Machine-learning estimates, not calculations

Crystal & Theory & Remark & Interfacial work of separation [J/m²] \\
\hline
tetragonal NbAs(001) covered by tetragonal TiAl(101) & ML-estimated r²SCAN+rVV10 & - & 4.09 \\
hexagonal WS2(0001) covered by orthorhombic CoGe2(110) & ML-estimated r²SCAN+rVV10 & this method failed a lab check: work of separation & 0.78 \\